Machine-learning estimates, not calculations

| Compound | Space group | System | Functional | Result |
|---|---|---|---|---|
| ceria (CeO2) | Fm-3m | Sc substituting for Ce in the first coordination shell of P on the O sublattice | ML-estimated HSE06 | binding energy with pair and constituents neutral 2.56 eV |
| C | Fd-3m | Al occupying one C site immediately neighbouring one Ni atom in an interstitial position | surrogate HSE06 | binding energy associated with Al_C(-1) + Ni_i(0) → Al_C–Ni_i(-1) 0.63 eV |
| wurtzite AlN | P63mc | nearest-neighbour pair of substitutional Zr on the Al site and Al at an interstitial site | surrogate HSE06 | binding energy (positive if they attract) (between neutral defects) 2.24 eV |
| rutile GeO2 | P42/mnm | Zn at a site normally held by Ge and one Ca atom in place of a host Ge atom on neighbouring sites | surrogate HSE06 | defect-pair binding energy for Ca_Ge(0) + Zn_Ge(-1) → Ca_Ge–Zn_Ge(-1) 1.19 eV |
| α-Al2O3 | - | Cr_i-K_i pair | ML-estimated HSE06 | binding energy for E_F pinned at mid-gap -0.19 eV |
| diamond cubic Si | Fd-3m | Ge-on-Si substitution immediately neighbouring a single K interstitial | surrogate HSE06 | binding energy for E_F pinned at mid-gap 0.05 eV |
| sinoite (Si2N2O) | - | 1NN complex of O substituting for N with a single I atom replacing N | ML-predicted HSE06 | binding energy (positive if they attract) (I_N(0) + O_N(-1) → I_N–O_N(-1)) 1.31 eV |
| β-Ga2O3 | - | nearest-neighbour configuration of the Mg-on-Ga substitution and the P_O substitutional defect | ML-HSE06 | charge-neutral pair binding energy 2.01 eV |
| wurtzite ZnO | - | In on Zn's site next to Ti on Zn's site | ML-predicted HSE06 | complex binding energy with E_F at the valence band's top -0.88 eV |
| bixbyite In2O3 | - | one Re atom in place of a host In atom adjacent to interstitial H | estimated HSE06 | fixed-charge binding energy (q = +4) -0.94 eV |
| SiGe, ordered as zinc blende (the real alloy is random) | - | nitrogen substituting for germanium beside boron replacing a silicon atom | estimated HSE06 | binding energy, neutral complex from neutral partners 0.76 eV |
| monoclinic ZrO2 | - | Cr_i-O_i complex | ML-estimated HSE06 | binding energy (positive if they attract) (Cr_i(+2) + O_i(-2) → Cr_i–O_i(0)) 1.38 eV |
| hexagonal BN | - | carbon atom occupying a nitrogen site next to interstitial cobalt | ML-estimated HSE06 | binding energy for C_N(0) + Co_i(+2) → C_N–Co_i(+2) 1.29 eV |
| HfO2 | Pca21 | Zr_Hf-K_i pair | ML-predicted HSE06 | binding energy associated with Zr_Hf(-1) + K_i(+1) → Zr_Hf–K_i(0) 0.41 eV |
| zinc-blende GaAs | F-43m | nearest-neighbour configuration of the Li-on-Ga substitution and the O_As substitutional defect | ML-HSE06 | binding energy of the pair in charge state -1 1.72 eV |
| 3C-SiC | - | nearest-neighbor pair of a H interstitial and N substituting for Si | ML-HSE06 | binding energy (positive if they attract) (between neutral defects) 2.8 eV |
| Hf0.5Zr0.5O2 in hafnia's polar orthorhombic form, with Hf and Zr in alternate (001) planes | - | complex of the La-on-Zr substitution and the Hf monovacancy at nearest-neighbour separation | ML-HSE06 | neutral binding energy 1.36 eV |
| InGaZnO4 | P2/m | S_O-V_Zn complex, an ordered alloy | estimated HSE06 | energy gain upon S_O(+3) + v_Zn(+1) → S_O–v_Zn(+4) 5.3 eV |
| α-quartz SiO2 | P3221 | Te_O-Cu_i complex | surrogate HSE06 | charge-conserving binding energy for Te_O(0) + Cu_i(-1) → Te_O–Cu_i(-1) 1.21 eV |
| wurtzite GaN | - | complex of Fe on the Ga site and an extra, interstitial Co atom | ML-estimated HSE06 | binding energy of the pair in charge state +1 0.48 eV |
| zircon-type HfSiO4 | - | substitutional Mg on the Hf site directly beside Be occupying one Si site | estimated HSE06 | reaction energy gain for Be_Si(-2) + Mg_Hf(-2) → Be_Si–Mg_Hf(-4) -1.53 eV |
| A-La2O3 | - | one O atom in an interstitial position adjacent to Sc on the La sublattice | ML-estimated HSE06 | binding energy (positive if they attract) (Sc_La(0) + O_i(-2) → Sc_La–O_i(-2)) 0.61 eV |
| anatase TiO2 | I41/amd | interstitial Cu next to interstitial Ni | ML-predicted HSE06 | energy released by the reaction Cu_i(+2) + Ni_i(+2) → Cu_i–Ni_i(+4) -0.32 eV |
| ZnTe | F-43m | Ga replacing a Zn atom paired with a Co atom at an interstitial site | estimated HSE06 | binding energy when E_F lies at mid-gap -0.25 eV |